Surrogate-model predictions for possibly hypothetical materials.

We ran ML-DFT-r2SCAN on the Eu–AlGaN2 (000-1) interface and found that its interfacial energy is -0.03 J m-2.

When the Ta2Ni–β-Ga2O3 (-201) interface is calculated with ML-DFT-r2SCAN, the interfacial energy is -1.42 J m-2.

When the ScNi–Si (110) interface, with B segregation is calculated with ML-DFT-r2SCAN, the interfacial energy is -0.37 J m-2.

We ran ML-DFT-r2SCAN on the AuIn2–Si (110) interface, with La segregation and found that its interfacial energy is 0.48 J m-2.

When the ScGa2–CdZnTe2 (110) interface is calculated with ML-DFT-r2SCAN, the interfacial energy is 0.41 J m-2.

When the YPd3–AlSb (001) interface is calculated with ML-DFT-r2SCAN, the interfacial energy is 0.03 J m-2.

When the SnP3–ZnO (000-1) interface is calculated with ML-DFT-r2SCAN, the interfacial energy is 0.65 J m-2.

When the Zr2Si–AlN (000-1) interface is calculated with ML-DFT-r2SCAN, the interfacial energy is 1.97 J m-2.